{"compound": "CsRb2Pb2F7", "space_group": "Pnma", "method": "ML-DFT-HSE06", "high-frequency dielectric constant": 2.46}
{"compound": "Ba2SrZr2O8", "space_group": "C2/c", "method": "ML-DFT-HSE06", "high-frequency dielectric constant": 3.65}